Machine-learning estimates, not calculations

Q: What does estimated r2SCAN give for Se in interstitial configuration carrying total charge +1 in rutile GeO2?
A: The rate-limiting migration barrier is 0.75 eV.